A fitted model's guesses for possibly hypothetical materials:

[ML-DFT (r2SCAN)] hexagonal Mg2Y(11-20) surface (space group P6/mmm, no. 191): WF = 3.71 eV